Machine-learning estimates, not calculations

polar orthorhombic HfO2, Si_Hf substitutional defect directly beside the Lu_Hf substitutional defect by ML-HSE06 (remark: shallow levels aren't counted) => +1/0 ionization level above the VBM 0.62 eV